Estimated by a model fitted to DFT

Task: estimate the ML-predicted HSE06 result for a nearest-neighbor pair of a Cr interstitial and a Mg_Hf substitution in monoclinic HfO2 (remark: shallow levels aren't counted).
Answer: -2/-3 level relative to the VBM 5.48 eV